Machine-learning estimates, not calculations

surrogate r2SCAN+rVV10 run on nickel disilicide (110)/LaGa₂(0001) junction finished: ideal work of separation (W_sep) = 2.64 J/m2
surrogate r2SCAN+rVV10 run on HfRu(100)/cadmium telluride (100) junction (remark: this method failed a lab check: work of separation) finished: ideal work of separation (W_sep) = 2.45 J/m2
surrogate r2SCAN+rVV10 run on Pd₃S(110)/scandium tantalate (110) junction (remark: this method failed a lab check: work of separation) finished: ideal work of separation (W_sep) = 0.93 J/m2
surrogate r2SCAN+rVV10 run on CuZn(110) on TaN-ended Ta2N(−12−11) (ε-Fe2N structure) (remark: this method has passed no lab check, and failed one on pairs that react) finished: separation work = 3.09 J/m2
surrogate r2SCAN+rVV10 run on nickel oxide (100)/ruthenium diselenide (100) junction finished: ideal work of separation (W_sep) = 0.89 J/m2
surrogate r2SCAN+rVV10 run on P-6m2 LiPd(10-11) on P212121 BaGeO3(001) (remark: this method failed a lab check: work of separation) finished: ideal work of separation (W_sep) = 1.28 J/m2
surrogate r2SCAN+rVV10 run on magnesium selenide (100)/silicon disulfide (010) junction finished: ideal work of separation (W_sep) = 0.35 J/m2
surrogate r2SCAN+rVV10 run on P63/mmc RhTe(10-10) on Fd-3m Ge(111) (remark: this method failed a lab check: work of separation) finished: ideal work of separation (W_sep) = 1.17 J/m2
surrogate r2SCAN+rVV10 run on lanthanum hexaboride (111)/vanadium nitride (100) junction finished: ideal work of separation (W_sep) = 1.31 J/m2
surrogate r2SCAN+rVV10 run on vanadium disilicide (112̄1) (C40 type)–strontium(001) interface (remark: this method has passed no lab check, and failed one on pairs that react) finished: separation work = 1.58 J/m2
surrogate r2SCAN+rVV10 run on TaRuSb(110)/zinc tin antimonide (100) junction finished: ideal work of separation (W_sep) = 1.83 J/m2
surrogate r2SCAN+rVV10 run on chromium monoboride (021)/Ba₂NF(101̄4) junction (remark: this method failed a lab check: work of separation) finished: ideal work of separation (W_sep) = 2.1 J/m2
surrogate r2SCAN+rVV10 run on Fm-3m Cu(111) on P63/mcm Hf5Si3(10-11) finished: ideal work of separation (W_sep) = 3.3 J/m2
surrogate r2SCAN+rVV10 run on CuAu(001)/rubidium tetrafluoroaluminate (001) junction (remark: this method failed a lab check: work of separation) finished: ideal work of separation (W_sep) = 0.19 J/m2
surrogate r2SCAN+rVV10 run on I4/mmm Mn2Au(001) on P21/c MoO2(10-1) finished: ideal work of separation (W_sep) = 2.38 J/m2
surrogate r2SCAN+rVV10 run on Co(0001) on Ti-ended Ti2GaC(0001) (211 MAX structure) (remark: this method has passed no lab check, and failed one on pairs that react) finished: separation work = 4.9 J/m2
surrogate r2SCAN+rVV10 run on I4/mcm Zr2Ni(101) on P-3m1 Ti2O(0001) finished: ideal work of separation (W_sep) = 3.9 J/m2
surrogate r2SCAN+rVV10 run on cubic niobium nitride (100)/rhenium(101̄0) junction finished: ideal work of separation (W_sep) = 3.42 J/m2
surrogate r2SCAN+rVV10 run on P63/mcm Ti5Si3(10-10) on Fd-3m Bi2Ir2O7(110) finished: ideal work of separation (W_sep) = 5.56 J/m2
surrogate r2SCAN+rVV10 run on Sb₂AsS₂(201̄)/rubidium auride (110) junction finished: ideal work of separation (W_sep) = 0.7 J/m2
surrogate r2SCAN+rVV10 run on I4/mmm TiGa3(001) on Pmmn CuTe(001) finished: ideal work of separation (W_sep) = 1.06 J/m2
surrogate r2SCAN+rVV10 run on palladium monosilicide (101)/titanium aluminide (101) junction finished: ideal work of separation (W_sep) = 3.05 J/m2
surrogate r2SCAN+rVV10 run on dicobalt boride (211)/AuZn(100) junction finished: ideal work of separation (W_sep) = 3.27 J/m2
surrogate r2SCAN+rVV10 run on titanium(III) oxide (011̄2)/dititanium nitride (110) junction finished: ideal work of separation (W_sep) = 2.82 J/m2
surrogate r2SCAN+rVV10 run on TbHg(110)/NdCd(110) junction finished: ideal work of separation (W_sep) = 2.3 J/m2
surrogate r2SCAN+rVV10 run on iridium(110)/rhodium silicide (110) junction finished: ideal work of separation (W_sep) = 4.57 J/m2
surrogate r2SCAN+rVV10 run on Sr₂PdO₃(101)/tin monosulfide (100) junction finished: ideal work of separation (W_sep) = 0.86 J/m2
surrogate r2SCAN+rVV10 run on monoclinic molybdenum dioxide (100)/scandium trialuminide (111) junction finished: ideal work of separation (W_sep) = 2.29 J/m2
surrogate r2SCAN+rVV10 run on tantalum diboride (0001)/Ta₄AlC₃(0001) junction finished: ideal work of separation (W_sep) = 6.51 J/m2
surrogate r2SCAN+rVV10 run on P63/mmc PdTe(0001) on Im-3m Mo(110) finished: ideal work of separation (W_sep) = 3.27 J/m2
surrogate r2SCAN+rVV10 run on Pmn21 WTe2(001) on Fm-3m SnF3(111) (remark: this method failed a lab check: work of separation) finished: ideal work of separation (W_sep) = 0.16 J/m2
surrogate r2SCAN+rVV10 run on monoclinic molybdenum dioxide (101̄)/nickel disilicide (111) junction finished: ideal work of separation (W_sep) = 1.59 J/m2